Machine-learning estimates for materials that may not exist (not first-principles results).

With ML-r²SCAN, we obtain for cubic Fe4GeNi3Sm6 (F-43m, no. 216) a transverse sound speed of 1.86 km/s. Calculations on monoclinic FeMn3Ni16Y6 (P21, no. 4) with ML-r²SCAN yield a transverse sound speed of 2.76 km/s. Calculations on tetragonal NbV3Zn2 (P4/mmm, no. 123) with ML-r²SCAN yield a transverse sound speed of 2.88 km/s. Calculations on HoTc2 (P4/mmm) with ML-r²SCAN yield a transverse sound speed of 1.43 km/s. Calculations on hexagonal I3O6UY3 (P63/m, no. 176) with ML-r²SCAN yield a transverse sound speed of 2.20 km/s. With ML-r²SCAN, we obtain for monoclinic Ba7Mg3 (C2/m, no. 12) a transverse sound speed of 1.40 km/s. With ML-r²SCAN, we obtain for hexagonal Sn2W3 (P63/mmc, no. 194) a transverse sound speed of 2.15 km/s. Calculations on orthorhombic As3BiPd4 (Imm2, no. 44) with ML-r²SCAN yield a transverse sound speed of 1.74 km/s. Calculations on monoclinic N4NbScZn2 (P2/m, no. 10) with ML-r²SCAN yield a transverse sound speed of 3.96 km/s. With ML-r2SCAN+rVV10, we obtain for tetragonal Au4Ge2Sb3Te3 (P-421c, no. 114) a transverse sound speed of 1.46 km/s. Calculations on tetragonal IrLa5Se4 (I4/m, no. 87) with ML-r2SCAN+rVV10 yield a transverse sound speed of 2.17 km/s. With ML-r²SCAN, we obtain for Ca6Fe5Al (Cmmm) a transverse sound speed of 2.62 km/s. With ML-r²SCAN, we obtain for hexagonal Cd3Sr (P63/mmc, no. 194) a transverse sound speed of 1.36 km/s. With ML-r2SCAN+rVV10, we obtain for rhombohedral InPr2Te (R-3m, no. 166) a transverse sound speed of 1.90 km/s. Calculations on PtMo2P6 (C222) with ML-r²SCAN yield a transverse sound speed of 4.04 km/s. With ML-r2SCAN+rVV10, we obtain for tetragonal BaSn4Te5 (I4/mmm, no. 139) a transverse sound speed of 1.95 km/s. Calculations on Ti6Cr3CuMo2I10 (Pmmm) with ML-r²SCAN yield a transverse sound speed of 1.72 km/s. Calculations on tetragonal Cu2Ga2La (P4/nmm, no. 129) with ML-r²SCAN yield a transverse sound speed of 2.20 km/s. With ML-r2SCAN+U, we obtain for cubic LaMn3O12Tb4 (Im-3, no. 204) a transverse sound speed of 3.21 km/s. With ML-r²SCAN, we obtain for tetragonal Al2GeMn (P4/nmm, no. 129) a transverse sound speed of 3.37 km/s. Calculations on orthorhombic Ga6Sc5Zr (Cmmm, no. 65) with ML-r²SCAN yield a transverse sound speed of 2.50 km/s. With ML-r2SCAN+U, we obtain for monoclinic CuIn2O5 (C2/c, no. 15) a transverse sound speed of 2.96 km/s. With ML-r²SCAN, we obtain for orthorhombic RhTaV6 (Amm2, no. 38) a transverse sound speed of 2.66 km/s. With ML-r²SCAN, we obtain for monoclinic B5GaH2O10 (C2, no. 5) a transverse sound speed of 5.74 km/s. With ML-r²SCAN, we obtain for YMnGe (P63/mmc) a transverse sound speed of 3.07 km/s. Calculations on triclinic F7K3Zr (P-1, no. 2) with ML-r²SCAN yield a transverse sound speed of 2.25 km/s. With ML-r2SCAN+rVV10, we obtain for monoclinic C5H10F2Cl2 (C2/c, no. 15) a transverse sound speed of 1.85 km/s. With ML-r2SCAN+U, we obtain for MnMg(PO4)2 (P21/m) a transverse sound speed of 4.08 km/s. With ML-r2SCAN+rVV10, we obtain for rhombohedral As2Ba2Mg2O (R3m, no. 160) a transverse sound speed of 2.68 km/s. Calculations on triclinic AsNO (P1, no. 1) with ML-r²SCAN yield a transverse sound speed of 2.73 km/s. With ML-r²SCAN, we obtain for SrLa2Zn6 (P6/mmm) a transverse sound speed of 1.76 km/s. Calculations on tetragonal Au4Sn2TeY (I4/mmm, no. 139) with ML-r²SCAN yield a transverse sound speed of 1.23 km/s.